Properties predicted by machine learning for real and hypothetical materials (not calculations)

At the ML-r2SCAN level, the (0001) surface of K2Ca2TiSe6 (space group R-3) (from the bulk band edges) shows an ionization energy of 3.42 eV. At the ML-r2SCAN+rVV10 with HSE06 band edges level, a tetragonal ThOTe(001)/cubic SiGe(110) stack, fit 2 shows a valence offset (film less substrate) of -0.49 eV. At the ML-r2SCAN level, OPtTi2V (space group No. 123) shows a plasma frequency of 2.86 eV. At the ML-PBE0 level, SmLuO3 (space group Pnma) shows an electronic permittivity of 3.96.